All results below come from a machine-learned surrogate that estimates what the named method would give; none is a calculation or measurement. Some random noise has been added.

For a zinc interstitial defect complexed with a substitutional calcium dopant in diamond-cubic germanium, we find the ML-HSE06 binding energy (neutral pair from neutral constituents, positive if bound) to be about 2.6 eV.
In the case of Cl at an interstitial site attached to the vacancy-dopant cluster Se3V in Ge, the interstitial detachment energy (cost of moving the added interstitial far from the cluster, all species neutral) from ML-HSE06 is 2.81 eV.
Note that the ML-HSE06 binding energy (positive means attraction) for neutral pair from neutral constituents for a hafnium–fluorine defect pair (Hf$_{\mathrm{Si}}$–F$_{\mathrm{Si}}$) in zincblende GeSi (F$\bar{4}$3m, #216, chemically ordered alloy) is about 1.5 eV.
The value we adopt for the ML-HSE06 interstitial detachment energy (cost of moving the added interstitial far from the cluster, all species neutral) of an interstitial vanadium atom attached to a vacancy with three Mg on neighbouring lattice sites in diamond-cubic germanium is about 2.8 eV.
For the sequential binding energy (energy with which the preformed neutral cluster holds one further neutral interstitial) for diamond-cubic Ge (Fd-3m) containing Hf at an interstitial site attached to a single P4V defect, the ML-HSE06 value is about 3.3 eV.
[ML-HSE06] The overall binding energy for a single Sn2Mg2V defect in Si-I (remark: all defects neutral) is 5.5 eV.
